Estimates, from a fitted model

# ML-estimated high-frequency dielectric constant; ML-estimated forbidden gap [eV]; ML-estimated thermal conductivity [W/(cm K)]
Ba$_{0.9}$Sr$_{0.1}$MnF$_{4}$: 2.2, 5.98, 0.013
K$_{2}$O$_{0.95}$Al$_{0.05}$: 2.9, 2.53, 0.020
arsenic pentaselenide (As$_{2}$Se$_{5}$): 8, 1.80, 0.013
Al$_{0.64}$In$_{0.13}$Ga$_{0.2185}$Zn$_{0.0115}$N: 4.6, 4.13, 0.13
TiInO$_{3}$: 5.0, 2.38, 0.057
Cs$_{2}$Sc$_{2}$GeTe$_{6}$: 6.9, 0.86, 0.0064
RbCl$_{3}$: 2.9, 3.30, 0.0069
Rb3InP2: 5.6, 1.25, 0.011
NiBrF$_{5}$: 2.5, 3.62, 0.016
Zn$_{2.8}$Cd$_{0.2}$NiGa$_{8}$O$_{16}$: 3.6, 4.08, 0.057
P-3 Tl2Si(AsSe3)2: 9, 1.42, 0.0047
TlNdO$_{2}$: 5.5, 2.63, 0.016
Dy2Mo2Pd2S9: 10, 1.04, 0.030
RbSr$_{18}$C$_{8}$N$_{7}$: 5.4, 1.24, 0.017
HgGa$_{2}$O$_{4}$ (Fd$\bar{3}$m, #227): 4.2, 2.81, 0.044
Be$_{2}$Al$_{6}$Te$_{11}$: 6.9, 2.41, 0.033
Cs$_{2}$Sc$_{2}$V$_{4}$Cr$_{2}$S$_{17}$: 6.3, 0.97, 0.012
MgCl (F$\bar{4}$3m, #216): 4.1, 3.38, 0.30
AgH$_{0.94}$F$_{0.06}$ (Pm$\bar{3}$m, #221): 6.2, 2.44, 0.076
PSb: 24, 0.82, 0.09
Fe$_{0.79}$Cu$_{0.21}$Gd$_{2}$S$_{4}$: 7.5, 1.29, 0.014
ZnH$_{4}$Br$_{2}$O$_{8}$ (P2$_{1}$/c, #14): 3.0, 4.91, 0.012
Ba3AsBr3: 4.4, 2.13, 0.012
InKO$_{2}$: 3.5, 3.81, 0.059
V$_{4}$SiSe$_{8}$: 12, 0.36, 0.014
HoSi₉As₁₃: 12, 1.10, 0.037
Cu$_{0.595}$Ni$_{0.255}$V$_{2}$S$_{4}$: 15, 0.16, 0.020
Cs$_{3}$ZnAs$_{2}$F$_{15}$: 1.9, 6.58, 0.008
PtHgO$_{3}$: 7.9, 1.50, 0.063
MnIr$_{2}$O$_{5}$: 9, 0.91, 0.15
NiSi2O5: 2.9, 4.74, 0.064
Fe$_{2}$Te$_{3}$O$_{8}$ (P6$_{3}$mc, #186): 4.2, 2.60, 0.019